# Surrogate-model predictions (not calculations)

According to an ML model of the study of a defect (r2SCAN+rVV10, against HSE06's band edges), the point defect Mn_Ge in Ge4Se6Si in Cc (remark: further charges may be stable) has a ΔEf of the defect at midgap under optimal growth conditions for its formation of 0.42 eV. According to an ML model of a dielectric-dependent hybrid+SOC, the interface of SrxPb1−xHfO3 (x = 0.5) with BaxPb1−xSnO3 (x = 0.5) on a (001) YScO3 substrate (remark: this method failed a lab check) has a valence band lineup (first layer measured from the second layer) of 0.85 eV.